junction between ZnSTe (Te fraction 0.4375) and Hg0.5625Zn0.4375S0.8125Te0.1875 grown on Ge(110) / ML-HSE06 with spin–orbit coupling (remark: this method failed a lab check) / conduction band offset Ec(Hg0.5625Zn0.4375S0.8125Te0.1875) − Ec(ZnS0.5625Te0.4375) -1.28 eV
weberite calcium pyroantimonate, point defect La_Ca / ML-r2SCAN with HSE06 band edges (remark: further charges may be stable) / (0/+) thermodynamic transition level above the valence band edge 3.75 eV
Hf3ZrO8 (P1), C on O's site / ML-r2SCAN with HSE06 band edges (remark: further charges may be stable) / (−/0) thermodynamic transition level above the valence band edge 3.00 eV
Ni (111) contact to single-layer ZrNCl / ML-r2SCAN+rVV10 with HSE06 band edges (remark: this method failed a lab check) / Schottky barrier to the conduction band 0.17 eV